Surrogate-model predictions

ML-predicted r²SCAN+rVV10 run on Cmcm CaAg(010) on Pnma Co2Si(001) finished: ideal work of separation = 2.28 J/m^2
ML-predicted r²SCAN+rVV10 run on interface between Au(111) and orthorhombic perovskite-type LaScO3(100) (remark: this method failed a lab check: a work of adhesion's change between two substrates) finished: ideal work of separation = 0.93 J/m^2